Ti2Cu2Ga (space group Cmmm); ML-r2SCAN; electrical resistivity times electron MFP 14.0 ×10⁻¹⁶ Ω m²